This document contains no calculations or measurements, only machine-learned estimates of what each named method would give. Some random noise has been added.

[ML-HSE06] The pair binding energy for Zn at a site normally held by Mo and a vacancy on the S sublattice in adjacent positions in the bulk 2H-MoS2 lattice (remark: all defects neutral) is 1.99 eV.
The relaxed work of separation obtained with ML-r2SCAN for Au(111) bonded to Sc2O3(110) (bixbyite structure) with an amount of F equivalent to 0.89 ML in between (remark: not checked against measurements) is 1.02 J/m2.
Applied to the Bi/Si(111) heterointerface hosting N on a host lattice site (remark: an idealized interface), ML-r2SCAN gives the bulk-to-interface segregation energy as about -0.9 eV.
Turning to one Br atom in place of a host Se atom and one Cd atom in place of a host Zn atom in adjacent positions in the zinc-blende ZnSe lattice, the ML-HSE06 binding energy (energy released when two neutral defects form a neutral pair) amounts to 0.98 eV.
Note that the ML-r2SCAN best-site segregation energy (interface minus semiconductor interior) for the amorphous Ga2O3/Si(001) heterointerface hosting an interstitial Nb atom (remark: an idealized interface; a learned potential made the glass) is about 0.06 eV.
Note on a defect pair in silicon with an extra Li atom between lattice sites next to the Cu interstitial: binding energy (separated minus paired, all defects neutral) with ML-HSE06 is 0.6 eV.
The table lists the ML-r2SCAN relaxed film-substrate work of separation for the Ga(010)/ZrO2(110) (polar orthorhombic hafnia structure) boundary decorated with O impurities at 8.1e14 cm⁻² (remark: not checked against measurements) as 1.9 J/m2.
Modelling W on the Ge sublattice immediately neighbouring the C_i defect in SiGe with ML-HSE06, one finds that the neutral-state binding energy is 2.1 eV.
In ML-r2SCAN, the bulk-to-interface transfer energy (dopant energy at the best interface site minus that in the semiconductor) associated with a single vanadium interstitial at an interface site in the ZrSi2/SiGe(001) stack (remark: an idealized interface) is -2.11 eV.
The ML-HSE06 interstitial detachment energy (cost of moving the added interstitial far from the cluster, all species neutral) for the defect in silicon made by adding one Nb atom in an interstitial position to the Ga2V complex is 2.53 eV.
For the Mn_i defect at the buried interface of Mo3Si-covered SiGe(110) (remark: an idealized interface), ML-r2SCAN gives the segregation energy as about -2.7 eV.
If you need the solute segregation energy (energy with the dopant at its preferred interface site less that with it in the semiconductor) for interstitial Li at the interface that Si(001) forms with Nb (remark: an idealized interface), ML-r2SCAN gives about -0.65 eV.
In the ML-r2SCAN description of the Zr_i defect at the plane of contact between Lu and Si(111) (remark: an idealized interface), the segregation energy (dopant energy at the best interface site minus that inside the semiconductor) is -3.5 eV.
